compound & space group & method & predicted band gap [eV] \\
\hline
ZnBaOTe & No. 156 & ML-GW (G0W0@HSE06) & 3.53 \\